amorphous Ge50Y29N21 oxide was studied in ML-r2SCAN+rVV10 (remark: a learned potential made the glass), where its gravimetric density equals 4.5 g/cm^3.